CsNpH₆ [R3̄m] / ML-r2SCAN+rVV10 / me* (DOS) 6.1 m_e
Ba₄La₃SbO₁₂ [C2/m] / ML-r2SCAN / me* (DOS) 3.8 m_e
Sr₂Nb₂TeO₁₀ [Pbca] / ML-r2SCAN / me* (DOS) 3.1 m_e
KAlP₂S₇ [C2] / ML-r2SCAN+rVV10 / me* (DOS) 2.44 m_e
Bi₃InO₆ [P4₁] / ML-r2SCAN / me* (DOS) 1.57 m_e
SrCaEr₄S₈ [P2₁/c] / ML-r2SCAN+rVV10 / me* (DOS) 0.70 m_e
LaMg₂MnP₃ [P6₃/mmc] / ML-r2SCAN+rVV10 / me* (DOS) 2.22 m_e
NiCrO3(SeO4) [P21] / ML-r2SCAN+U / me* (DOS) 10.6 m_e
La₄Al₆O₁₅ [C2/c] / ML-r2SCAN / me* (DOS) 0.62 m_e
Sr₄MgAs₈O₂₄I₂ [P3̄] / ML-r2SCAN / me* (DOS) 0.43 m_e
Li₁₁I₇Br₄ [I4̄2m] / ML-r2SCAN+rVV10 / me* (DOS) 0.39 m_e
BaPbCl2F2 [P4mm] / ML-r2SCAN+rVV10 / me* (DOS) 0.66 m_e
RbIn3Te2O8(OH)6 [R-3m] / ML-r2SCAN / me* (DOS) 0.50 m_e
KSr2IO6 [R3] / ML-r2SCAN / me* (DOS) 0.61 m_e
Tl₉CeTe₆ [I4/m] / ML-r2SCAN+rVV10 / me* (DOS) 0.46 m_e
AgCd₃Cl₈ [C2/m] / ML-r2SCAN+rVV10 / me* (DOS) 6.7 m_e
Ag2UBrH6 [P1] / ML-r2SCAN+U / me* (DOS) 1.43 m_e
Ca3(PO4)2 [P21/c] / ML-r2SCAN / me* (DOS) 0.54 m_e
NaNdBr₄ [P2/c] / ML-r2SCAN+rVV10 / me* (DOS) 3.5 m_e
MgBeSb₂Te₅ [Imm2] / ML-r2SCAN+rVV10 / me* (DOS) 0.57 m_e
Hg₂ZnF₆ [Cmce] / ML-r2SCAN / me* (DOS) 0.39 m_e
Mg₃Ca₂TcO₆ [C2/m] / ML-r2SCAN / me* (DOS) 7.2 m_e
Li₂CePN [I4/mcm] / ML-r2SCAN / me* (DOS) 12.1 m_e
RaIn₂Cl₈ [C2/m] / ML-r2SCAN / me* (DOS) 0.53 m_e
KNaZnAs₂O₇ [P2₁/c] / ML-r2SCAN / me* (DOS) 0.48 m_e
Ti11H24C10S2N2O4 [P21/c] / ML-r2SCAN+rVV10 / me* (DOS) 6.3 m_e
Cs3Sr2PaSe6 [C2/m] / ML-r2SCAN+rVV10 / me* (DOS) 23.6 m_e
LiTbSe₂ [R3̄m] / ML-r2SCAN / me* (DOS) 1.14 m_e
Sr₈Ca₃Mg₃Ti₂O₁₈ [Pm3̄n] / ML-r2SCAN / me* (DOS) 3.6 m_e
Cs₄Bi₃SbBr₃₂Cl₈ [P1̄] / ML-r2SCAN+U+rVV10 / me* (DOS) 4.2 m_e
Sr₂CoF₆ [P1̄] / ML-r2SCAN+U / me* (DOS) 24.2 m_e
Bi2MnMoO6 [I422] / ML-r2SCAN+U / me* (DOS) 1.77 m_e